Neural-network predictions for real and hypothetical materials:

Q: What does ML-r²SCAN+U give for IrMoLaO$_6$ (P$\bar{3}$1c) (remark: without LO-TO splitting)?
A: The highest phonon wavenumber at q = 0 (without LO–TO splitting) is 734 cm^-1.

Q: What does ML-r²SCAN give for CuAlGe$_2$Se$_2$S$_2$ (Cm) (remark: without LO-TO splitting)?
A: The highest phonon wavenumber at q = 0 (without LO–TO splitting) is 420 cm^-1.

Task: estimate the ML-r²SCAN result for Cs10YBi15O31 (Cm) (remark: without LO-TO splitting).
Answer: highest phonon wavenumber at q = 0 (without LO–TO splitting) 696 cm^-1

Q: What does ML-r²SCAN0 give for LaNd2Te2SeO3 (P31) (remark: without LO-TO splitting)?
A: The highest phonon wavenumber at q = 0 (without LO–TO splitting) is 489 cm^-1.

Task: estimate the ML-r²SCAN result for NaVMgWO6 (P21) (remark: without LO-TO splitting).
Answer: highest phonon wavenumber at q = 0 (without LO–TO splitting) 849 cm^-1

Task: estimate the ML-r²SCAN result for Re$_2$Ce$_7$Li$_{14}$Ba$_{14}$O$_{42}$ (P4$_3$) (remark: without LO-TO splitting).
Answer: highest phonon wavenumber at q = 0 (without LO–TO splitting) 753 cm^-1

Task: estimate the ML-r²SCAN+U result for PbNi$_8$Co$_3$P$_8$O$_{32}$ (P1) (remark: without LO-TO splitting).
Answer: highest phonon wavenumber at q = 0 (without LO–TO splitting) 1164 cm^-1

Q: What does ML-r²SCAN give for BaB$_2$S$_4$ (Cc) (remark: without LO-TO splitting)?
A: The highest phonon wavenumber at q = 0 (without LO–TO splitting) is 901 cm^-1.

Q: What does ML-r²SCAN give for C$_9$H$_{12}$INO$_3$ (P2$_1$) (remark: without LO-TO splitting)?
A: The highest phonon wavenumber at q = 0 (without LO–TO splitting) is 3225 cm^-1.

Task: estimate the ML-r²SCAN result for MgP$_2$ (P4$_3$2$_1$2) (remark: without LO-TO splitting).
Answer: highest phonon wavenumber at q = 0 (without LO–TO splitting) 468 cm^-1

Task: estimate the ML-r²SCAN result for PtNiF$_6$ (R$\bar{3}$) (remark: without LO-TO splitting).
Answer: highest phonon wavenumber at q = 0 (without LO–TO splitting) 605 cm^-1

Task: estimate the ML-r²SCAN result for Sr2SnCO6 (P21/c) (remark: without LO-TO splitting).
Answer: highest phonon wavenumber at q = 0 (without LO–TO splitting) 1198 cm^-1

Task: estimate the ML-r²SCAN+rVV10 result for PaIn$_2$I$_6$ (P4/nbm) (remark: without LO-TO splitting).
Answer: highest phonon wavenumber at q = 0 (without LO–TO splitting) 156 cm^-1

Task: estimate the ML-r²SCAN result for CaB$_4$O$_6$F$_2$ (P$\bar{1}$) (remark: without LO-TO splitting).
Answer: highest phonon wavenumber at q = 0 (without LO–TO splitting) 1479 cm^-1

Q: What does ML-r²SCANh give for HeB$_{12}$ (R$\bar{3}$m) (remark: without LO-TO splitting)?
A: The highest phonon wavenumber at q = 0 (without LO–TO splitting) is 1297 cm^-1.

Q: What does ML-r²SCAN give for NaMgGeSn$_2$N$_5$ (P2$_1$) (remark: without LO-TO splitting)?
A: The highest phonon wavenumber at q = 0 (without LO–TO splitting) is 760 cm^-1.

Task: estimate the ML-r²SCAN result for KGaP4O7 (Fddd) (remark: without LO-TO splitting).
Answer: highest phonon wavenumber at q = 0 (without LO–TO splitting) 1113 cm^-1

Q: What does ML-r²SCAN give for InAuSr$_2$O$_4$ (P4/mmm) (remark: without LO-TO splitting)?
A: The highest phonon wavenumber at q = 0 (without LO–TO splitting) is 689 cm^-1.

Q: What does ML-r²SCAN give for Y$_4$Cu$_4$Zr$_3$ (Immm) (remark: without LO-TO splitting)?
A: The highest phonon wavenumber at q = 0 (without LO–TO splitting) is 199 cm^-1.

Task: estimate the ML-r²SCAN+rVV10 result for CsRaP$_3$Pb$_3$ (I222) (remark: without LO-TO splitting).
Answer: highest phonon wavenumber at q = 0 (without LO–TO splitting) 330 cm^-1

Q: What does ML-r²SCAN give for BiCo$_4$Ac$_3$Se$_4$O$_6$ (P2$_1$3) (remark: without LO-TO splitting)?
A: The highest phonon wavenumber at q = 0 (without LO–TO splitting) is 548 cm^-1.

Q: What does ML-r²SCAN+rVV10 give for SnGa$_2$CdAs$_4$ (I$\bar{4}$2m) (remark: without LO-TO splitting)?
A: The highest phonon wavenumber at q = 0 (without LO–TO splitting) is 251 cm^-1.

Task: estimate the ML-r²SCAN+rVV10 result for NiSi3P4 (Cm) (remark: without LO-TO splitting).
Answer: highest phonon wavenumber at q = 0 (without LO–TO splitting) 527 cm^-1

Q: What does ML-r²SCAN give for Zr4GaAsN2 (P-6m2) (remark: without LO-TO splitting)?
A: The highest phonon wavenumber at q = 0 (without LO–TO splitting) is 491 cm^-1.